Machine-learning estimates, not calculations

Crystal, Method, Ideal work of separation [J/m^2]
Pm-3m TiIr3(110) on P63/mmc Ho(0001), ML-r2SCAN+rVV10, 4.82
orthorhombic GeF2(011) on trigonal CaZn2P2(10-11), ML-r2SCAN+rVV10, 0.49